Estimated by a model fitted to DFT

We ran estimated r2SCAN+rVV10 on cubic HfMo2(110) grown on cubic ScAs(100) and found that its work of separation per unit area is 2.6 J m-2. We ran estimated r2SCAN+rVV10 on hexagonal VP(10-10) grown on hexagonal NbN(10-10) and found that its work of separation per unit area is 1.5 J m-2. When cubic YPt2(100) grown on cubic Na(100) is calculated with estimated r2SCAN+rVV10, the work of separation per unit area is 1.3 J m-2. When tetragonal Ba2Nb5O9(001) grown on orthorhombic ZrPtGe(101) is calculated with estimated r2SCAN+rVV10, the work of separation per unit area is 1.5 J m-2. When Rh(111) on top of ReB2(11−20) is calculated with estimated r2SCAN+rVV10 (remark: this method has passed no lab check, and failed one on pairs that react), the interface separation energy is 5.2 J m-2. When I-42d ZnSnAs2(101) on F-43m CuI(110) is calculated with estimated r2SCAN+rVV10, the work of separation per unit area is 0.5 J m-2. We ran estimated r2SCAN+rVV10 on P-43m Cu3NbSe4(110) on P63/mmc MoS2(0001) and found that its work of separation per unit area is 0.4 J m-2. We ran estimated r2SCAN+rVV10 on cubic Pb(100) grown on rhombohedral KLaTe2(01-12) (remark: this method failed a lab check: work of separation) and found that its work of separation per unit area is 0.4 J m-2. When rhombohedral Bi3Se4(0001) grown on orthorhombic NdRhO3(011) is calculated with estimated r2SCAN+rVV10 (remark: this method failed a lab check: work of separation), the work of separation per unit area is 1.2 J m-2. We ran estimated r2SCAN+rVV10 on hexagonal LaGa2(0001) grown on hexagonal YGa2(10-11) and found that its work of separation per unit area is 2.2 J m-2. When hexagonal Zn(0001) grown on hexagonal TaSi2(10-11) is calculated with estimated r2SCAN+rVV10, the work of separation per unit area is 2.1 J m-2. When trigonal CaMg2As2(0001) grown on rhombohedral Bi2GeTe4(0001) is calculated with estimated r2SCAN+rVV10, the work of separation per unit area is 0.5 J m-2. When tetragonal In(101) grown on hexagonal CuAlO2(10-10) is calculated with estimated r2SCAN+rVV10 (remark: this method failed a lab check: work of separation), the work of separation per unit area is 0.6 J m-2. When I4/m Zr5Te4(100) on Fm-3m CaF2(110) is calculated with estimated r2SCAN+rVV10 (remark: this method failed a lab check: work of separation), the work of separation per unit area is 0.6 J m-2. We ran estimated r2SCAN+rVV10 on cubic ThRh3(110) grown on cubic PtSn2(110) and found that its work of separation per unit area is 3.4 J m-2. When tetragonal Pa(101) grown on orthorhombic BaCu4S3(010) is calculated with estimated r2SCAN+rVV10 (remark: this method failed a lab check: work of separation), the work of separation per unit area is 2 J m-2. We ran estimated r2SCAN+rVV10 on cubic ZrIr3(100) grown on tetragonal WB(112) and found that its work of separation per unit area is 5.2 J m-2. We ran estimated r2SCAN+rVV10 on tetragonal ZrAl3(001) grown on hexagonal Ti2InN(0001) and found that its work of separation per unit area is 4 J m-2. When hexagonal Co(0001) grown on cubic CuAu3(111) is calculated with estimated r2SCAN+rVV10, the work of separation per unit area is 3.1 J m-2. When hexagonal Ho(10-10) grown on tetragonal TiGa3(112) is calculated with estimated r2SCAN+rVV10, the work of separation per unit area is 2.7 J m-2. We ran estimated r2SCAN+rVV10 on cubic DyH2(111) grown on trigonal BaMg2Bi2(10-11) (remark: this method failed a lab check: work of separation) and found that its work of separation per unit area is 0.8 J m-2. We ran estimated r2SCAN+rVV10 on cubic YP(100) grown on cubic Rh(100) and found that its work of separation per unit area is 3.2 J m-2. We ran estimated r2SCAN+rVV10 on I4/mmm TaNi2(001) on F-43m SiC(100) (remark: this method failed a lab check: work of separation) and found that its work of separation per unit area is 6.7 J m-2. When cubic Nb(110) grown on rhombohedral Bi2Te2Se(0001) is calculated with estimated r2SCAN+rVV10 (remark: this method failed a lab check: work of separation), the work of separation per unit area is 2.2 J m-2. We ran estimated r2SCAN+rVV10 on cubic Ag(100) grown on cubic LaNi2(110) and found that its work of separation per unit area is 2.3 J m-2. When monoclinic Pt3Si(110) grown on tetragonal MnPt(110) is calculated with estimated r2SCAN+rVV10, the work of separation per unit area is 3.6 J m-2. We ran estimated r2SCAN+rVV10 on P6/mmm AlB2(10-12) on Pm-3m ScAl3(110) and found that its work of separation per unit area is 2.5 J m-2. We ran estimated r2SCAN+rVV10 on orthorhombic Ir2Si(100) grown on hexagonal TiSe(10-10) and found that its work of separation per unit area is 3.2 J m-2. When cubic NiAl(111) grown on cubic LaPb3(111) is calculated with estimated r2SCAN+rVV10, the work of separation per unit area is 2.2 J m-2. When monoclinic NbTe2(20-1) grown on orthorhombic Ir2Si(001) is calculated with estimated r2SCAN+rVV10, the work of separation per unit area is 1.2 J m-2. When orthorhombic TiGe2(111) grown on monoclinic Ni3Sn4(100) is calculated with estimated r2SCAN+rVV10, the work of separation per unit area is 2.5 J m-2. When Mo(110) on top of C-terminated Ti3AlC(111) is calculated with estimated r2SCAN+rVV10 (remark: this method has passed no lab check, and failed one on pairs that react), the interface separation energy is 5.4 J m-2.